Estimates, from a fitted model

For each compound: ML-estimated band gap energy [eV]; ML-estimated Debye temperature θ_D [kelvins]; ML-estimated static dielectric constant ε_s
Ni4O3: 2.09 460 9.7
Ge0.9Ti0.1Te (R3m): 0.61 220 84
Ni0.9Mn0.1O: 3.71 590 12.7
TlSr2YCu2O7: 1.48 380 20.3
NaGaS2 (Pna21): 3.66 270 8.6
Cu1.72Zn1.11Cd0.05Sn0.99Se4: 1.04 250 12.4
La2NiPdO6: 1.22 380 18.4
ZnS0.23Se0.77: 2.77 280 9.0
Na2Ga0.15In1.85SiS6: 3.32 230 8.4
Ag8SnTe6: 0.51 140 17.6
Nd0.3Pr0.7N: 1.22 380 56
Rb0.9K0.1Pb2Br5 (I4/mcm): 3.45 120 24.0
Al0.08Ga3.92Bi2O9: 2.82 390 15.5
Co2S3O8: 4.04 350 6.7
Cs4HgS0.6Se3.4HO0.5: 1.81 120 8.8
Cu3GeO: 1.24 270 20.3